Within ML-r2SCAN, a crystalline Zr₃Ta electrode on HfO₂ (remark: a learned potential made the glass) is found to have an unrelaxed W_sep of 3.87 J/m2.
the interface of β-(AlₓGa₁₋ₓ)₂O₃ (x = 0.375) with β-Al₀.₂₅In₀.₅Ga₁.₂₅O₃ (substrate: β-AlGaO₃(010)) was studied in an ML model of a dielectric-dependent hybrid+SOC (remark: this method failed a lab check), where its VBM of β-Al₀.₇₅Ga₁.₂₅O₃ relative to β-Al₀.₂₅In₀.₅Ga₁.₂₅O₃ equals -0.20 eV.
Within ML-r2SCAN, a neutral B vacancy in Sr2BAs2F in Pnma (B-rich) is found to have a defect formation enthalpy ΔHf of 1.75 eV.
An In-on-As antisite defect (In_As) in monoclinic Ba₃In₂As₄ in C2/c, no. 15 (in the growth that favours it most) was studied in ML-r²SCAN+rVV10 with HSE06 band edges (remark: further charges may be stable), where its ΔHf (EF = E_VBM + Eg/2) equals 1.81 eV.